Estimated by a model fitted to DFT

When Ca(001) on InTaO4(010) (wolframite structure) is calculated with surrogate r2SCAN+rVV10 (remark: this method failed a lab check: a work of adhesion's change between two substrates), the work of separation is 2.67 J/m².
When a film of NiAl(110) on orthorhombic perovskite-type LaInO3(100) is calculated with surrogate r2SCAN+rVV10 (remark: this method failed a lab check: a work of adhesion's change between two substrates), the work of separation is 1.67 J/m².